1. MgS (space group Fm-3m), Al on Mg's site: ML-HSE (remark: further charges may be stable) trap level E<sub>t</sub> − E<sub>v</sub> (+/0) 3.59 eV
2. SiAsTe<sub>3</sub> (space group R-3, no. 148): ML-r2SCAN+rVV10 effective mass (holes) 0.47 m0
3. ML Bi<sub>2</sub>Te<sub>3</sub>/Os(0001): ML-r2SCAN+rVV10 with HSE06 band edges (remark: this method failed a lab check) n-type Schottky barrier -0.68 eV
4. Sr<sub>3</sub>ScZn<sub>3</sub>Co<sub>4</sub>Ge<sub>6</sub>Ir<sub>3</sub> (space group P1, no. 1), (0001) face: ML-GGA-PBEsol work function 2.84 eV
5. CaAu<sub>2</sub>Cd<sub>5</sub> (space group Immm, no. 71), (015) face: ML-r²SCAN work function 3.78 eV
6. InAlSeS<sub>2</sub> (space group P6<sub>1</sub>, no. 169), selenium-on-indium antisite defect, under the most favorable growth conditions for the defect: ML-r2SCAN+rVV10 with HSE06 band edges (remark: further charges may be stable) E<sub>form</sub> (E<sub>F</sub> at midgap) 1.60 eV
7. ZrCr2 on GaN(000-1): ML-r2SCAN with HSE06 band edges (remark: this method failed a lab check) n-type Schottky barrier 0.79 eV
8. NbV2Ru (space group P4/mmm), (101) surface: an ML model of the study of adsorption in HSE06+D4 (starting from r2SCAN's structures) energy of adsorption of CO from the D4-corrected HSE06 hybrid functional -2.96 eV